Estimates from a network trained on simulations (not simulated directly):

When Pd<sub>3</sub>InAl<sub>8</sub> in R-3 is calculated with ML-r2SCAN+rVV10, the plasma frequency ω<sub>p</sub> is 4.74 eV.
When La<sub>3</sub>ZnGa<sub>2</sub> in P4/mmm is calculated with ML-DFT (r2SCAN), the plasma frequency ω<sub>p</sub> is 3.38 eV.